Surrogate-model predictions

{"formula": "monoclinic hafnium oxide", "sg": "P21/c, No. 14", "case": "(Cu_i–Mn_Hf) defect complex", "xc": "ML-HSE06 hybrid DFT", "pair binding energy for (Mn_Hf-Cu_i)^•• formed from Mn_Hf^× + Cu_i^•• (isolated defects minus complex) [eV]": 0.62}